Compound  Functional  Free energy of grain boundary segregation [eV]
Ni alloyed with Re (T = 800 K)  ML-r²SCAN  -0.16
beryllium in hexagonal close-packed cobalt at 900 K  ML-r²SCAN  -0.28
Ru alloyed with Bi (T = 600 K)  ML-r²SCAN  -1.05
Ti alloyed with S (T = 550 K)  ML-r²SCAN  -0.50
Tc in Mo at 800 K  ML-r²SCAN  -0.34
Al alloyed with Li (T = 800 K)  ML-r²SCAN  -0.21
Rh alloyed with S (T = 600 K)  ML-r²SCAN  -1.57
Mo alloyed with Se (T = 450 K)  ML-r²SCAN  -1.52
Ir in Ni at 500 K  ML-r²SCAN  -0.21
Cu alloyed with Hf (T = 700 K)  ML-r²SCAN  -0.84
Co alloyed with C (T = 450 K)  ML-r²SCAN  -0.69
F in Ag at 750 K  ML-r²SCAN  -0.59
Ti alloyed with Ta (T = 650 K)  ML-r²SCAN  -0.21
Hg in Al at 400 K  ML-r²SCAN  -0.46
Mo alloyed with Bi (T = 600 K)  ML-r²SCAN  -1.64
Hg in Rh at 500 K  ML-r²SCAN  -0.73
Ni alloyed with Cd (T = 600 K)  ML-r²SCAN  -0.73
Ta in Rh at 600 K  ML-r²SCAN  -0.19
titanium in hexagonal close-packed cobalt at 700 K  ML-r²SCAN  -0.31
Ti alloyed with Co (T = 550 K)  ML-r²SCAN  -0.66
Pt in Ti at 600 K  ML-r²SCAN  -0.42
Ti alloyed with Mg (T = 700 K)  ML-r²SCAN  -0.17
Ni alloyed with Ru (T = 450 K)  ML-r²SCAN  -0.23
Ti alloyed with Ir (T = 750 K)  ML-r²SCAN  -0.53
Pd alloyed with Sn (T = 750 K)  ML-r²SCAN  -0.23
W alloyed with Os (T = 900 K)  ML-r²SCAN  -1.19
Cu alloyed with Li (T = 650 K)  ML-r²SCAN  -0.24
Co alloyed with S (T = 900 K)  ML-r²SCAN  -1.01
F in Al at 850 K  ML-r²SCAN  -0.72
Mo alloyed with O (T = 550 K)  ML-r²SCAN  -2.69
Ni in Ta at 850 K  ML-r²SCAN  -1.30
Ni alloyed with P (T = 800 K)  ML-r²SCAN  -1.01